{"formula": "60.7TiO2·34.6HfO2·4.7Al2O3 glass", "xc": "ML-r2SCAN with HSE06's shift", "remark": "a learned potential made the glass; this method failed a lab check", "estimated Tauc gap [eV]": 4.15}
{"formula": "amorphous Te0.52Ge0.35Si0.13", "xc": "ML-r2SCAN with HSE06's shift", "remark": "a learned potential made the glass; this method failed a lab check", "estimated Tauc gap [eV]": 0.58}
{"formula": "amorphous hafnium niobium oxynitride (Hf0.94Nb0.06O1.058N0.648)", "xc": "ML-r2SCAN with HSE06's shift", "remark": "a learned potential made the glass; this method failed a lab check", "estimated Tauc gap [eV]": 3.27}
{"formula": "amorphous Nb0.39Te0.34La0.17Zr0.1O2.11", "xc": "ML-r2SCAN with HSE06's shift", "remark": "a learned potential made the glass; this method failed a lab check", "estimated Tauc gap [eV]": 3.92}
{"formula": "amorphous Al0.37Ba0.37Si0.22Nb0.04O1.47", "xc": "ML-r2SCAN with HSE06's shift", "remark": "a learned potential made the glass; this method failed a lab check", "estimated Tauc gap [eV]": 5.26}
{"formula": "amorphous Ni85Ti9Hf6 oxynitride with 66% N", "xc": "ML-r2SCAN with HSE06's shift", "remark": "a learned potential made the glass; this method failed a lab check", "estimated Tauc gap [eV]": 2.74}
{"formula": "amorphous Ti0.67Zr0.15Hf0.15Al0.03O1.98", "xc": "ML-r2SCAN with HSE06's shift", "remark": "a learned potential made the glass; this method failed a lab check", "estimated Tauc gap [eV]": 4.12}
{"formula": "amorphous La0.57Al0.23Zr0.2O1.6", "xc": "ML-r2SCAN with HSE06's shift", "remark": "a learned potential made the glass; this method failed a lab check", "estimated Tauc gap [eV]": 5.34}
{"formula": "amorphous Sb0.34B0.33Te0.33", "xc": "ML-r2SCAN with HSE06's shift", "remark": "a learned potential made the glass; this method failed a lab check", "estimated Tauc gap [eV]": 0.79}
{"formula": "amorphous La0.44Ti0.34Al0.22O1.67", "xc": "ML-r2SCAN with HSE06's shift", "remark": "a learned potential made the glass; this method failed a lab check", "estimated Tauc gap [eV]": 4.66}
{"formula": "amorphous Nb79Si16Ca5 oxide", "xc": "ML-r2SCAN with HSE06's shift", "remark": "a learned potential made the glass; this method failed a lab check", "estimated Tauc gap [eV]": 4.27}
{"formula": "amorphous Al0.61In0.23Hf0.16O1.58", "xc": "ML-r2SCAN with HSE06's shift", "remark": "a learned potential made the glass; this method failed a lab check", "estimated Tauc gap [eV]": 4.26}